rhombohedral BaSrCr2O8 (R-3) | ML-r2SCAN | hole eff. mass (c direction) 8.7 m_0
Li2YBiS4 (P2/m) | ML-r2SCAN | hole eff. mass (c direction) 0.59 m_0
tetragonal KAc(CN2)2 (I422) | ML-r2SCAN | hole eff. mass (c direction) 1.98 m_0
triclinic Nb2Sb2Se9S9 (P-1) | ML-r2SCAN+rVV10 | hole eff. mass (c direction) 2.62 m_0
tetragonal CaAl2O2S2 (P4/mmm) | ML-r2SCAN | hole eff. mass (c direction) 4.0 m_0
trigonal Ba2CaZnO2Te2 (P3m1) | ML-r2SCAN+rVV10 | hole eff. mass (c direction) 6.7 m_0
monoclinic Hf2TiO5 (P2_1/c) | ML-r2SCAN | hole eff. mass (c direction) 8.0 m_0
Sr2Te3Pd3PbO18 (R-3) | ML-r2SCAN | hole eff. mass (c direction) 7.8 m_0